body-centered tetragonal In(101) deposited on X1-La2SiO5(100); ML-r²SCAN+rVV10 with HSE06 band edges (remark: this method failed a lab check); electron barrier 2.28 eV